Q: What does ML-HSE06 give for SiSrON glass (24.1 at.% Si, 16.8 at.% Sr, 47.3 at.% O and 11.8 at.% N) (remark: a learned potential made the glass)?
A: The estimated gap with tail states is 4.29 eV.

Task: estimate the ML-r2SCAN+rVV10 result for β-K2SO4(100) on a trigonal MgBe2N2(10-11) substrate (remark: this method failed a lab check).
Answer: work of separation 0.44 J/m²

Task: estimate the ML-r2SCAN+U result for AgCrP3 in No. 204.
Answer: shear modulus 50 GPa

Task: estimate the ML-r2SCAN+U result for K2Ni2Si2O7 in No. 162.
Answer: bulk modulus 126 GPa

Q: What does ML-r2SCAN give for the Zr6AuC4 (041) surface in No. 63?
A: The work function is 3.48 eV.

Q: What does ML-r2SCAN with HSE06 band edges give for a Zr dopant on a La site in La32PN31 in No. 4 (in the growth that favours it most) (remark: further charges may be stable)?
A: The formation energy with Fermi level in mid gap is -0.08 eV.

Task: estimate the ML-r2SCAN result for Al2NbGa in I4/mmm.
Answer: formation energy -0.40 eV/atom

Task: estimate the ML-r2SCAN result for the Ba2NF (0001) surface in No. 164.
Answer: surface energy 0.34 J/m2

Q: What does ML-r2SCAN+rVV10 give for niobium(110)/tantalum nitride (10−11) (ε-TaN structure) (remark: this method failed a lab check)?
A: The work of separation is 4.03 J/m².

Task: estimate the ML-r2SCAN result for crystalline MoTaN2 on amorphous ZrO2 with 2 O/nm² between them (remark: a learned potential made the glass).
Answer: unrelaxed work of separation 3.72 J/m²

Q: What does ML-r2SCAN give for the Sr2PdGa6 (10-10) surface in No. 164?
A: The work function is 2.75 eV.

Q: What does ML-r2SCAN+rVV10 give for Se-As-Si glass (38 at.% As and 13 at.% Si, balance Se) (remark: a learned potential made the glass)?
A: The density is 3.99 g/cm³.

Q: What does ML-r2SCAN give for Ca2Pt3Ta5 in No. 72?
A: The shear modulus is 45.4 GPa.

Task: estimate the ML-r2SCAN+rVV10 result for C11H11ClN2Sn in No. 2.
Answer: hole mass 6.3 m_e

Task: estimate the ML-r2SCAN result for GeSi6C7 in No. 146.
Answer: mean electron effective mass 0.41 m_e

Task: estimate the ML-r2SCAN result for the (110) surface of GeRh2 in Fd-3m.
Answer: work function 4.62 eV

Task: estimate the ML-r2SCAN+U result for LiV2S5 in Fddd.
Answer: shear modulus 16.2 GPa

Task: estimate the ML-HSE06 result for the MnGa4As4S (11-20) surface in No. 160 (from the bulk band edges).
Answer: ionization energy 5.26 eV

Q: What does ML-r2SCAN give for Ag6VWSe8 in No. 216?
A: The shear modulus is 6.7 GPa.

Task: estimate the ML-r2SCAN result for ScNi2Ag in Fm-3m.
Answer: estimated band gap 0.00 eV

Task: estimate the ML-r2SCAN+rVV10 result for bilayer HfTeS4 (remark: this method failed a lab check).
Answer: work of separation 0.256 J/m²

Task: estimate the ML-r2SCAN result for Cs2Bi2PdBr6O21 in R-3.
Answer: shear modulus 14.3 GPa

Task: estimate the ML-r2SCAN result for the La2Si2O7 (011) surface in No. 62.
Answer: surface energy 1.00 J/m2

Task: estimate the ML-r2SCAN+rVV10 result for the 1L-Bi2Te3/tin(100) interface.
Answer: unrelaxed work of separation 0.40 J/m²

Task: estimate the ML-r2SCAN result for Rb3InO3 in P-1.
Answer: static dielectric constant 9.0

Task: estimate the ML model of the study of adsorption in HSE06 (starting from r2SCAN's structures) result for the CuRuO5 (100) surface in No. 8.
Answer: adsorption energy of H by HSE06 -1.69 eV

Q: What does ML-r2SCAN+rVV10 give for the GeTeSe4 (001) surface in No. 8?
A: The surface energy is 0.17 J/m2.

Task: estimate the ML-HSE06+SOC result for AlAs0.5625P0.4375/MgS on GaAs(001) (remark: this method failed a lab check).
Answer: hole barrier from the first layer into the second 2.12 eV

Task: estimate the ML-r2SCAN result for the Zr7TiIn3Ag6 (011) surface in No. 71.
Answer: surface energy 1.48 J/m2

Q: What does ML-r2SCAN give for the Cs2GeO3 (110) surface in No. 15?
A: The ionization energy is 3.58 eV.

Q: What does ML-HSE06 give for the KZnP (10-10) surface in No. 194 (from the bulk band edges)?
A: The ionization energy is 3.06 eV.

Q: What does ML-r2SCAN+rVV10 with HSE06 band edges give for a film of cubic LaRh2(100) on monoclinic Y2MoO6(010) (remark: this method failed a lab check)?
A: The electron barrier is 0.35 eV.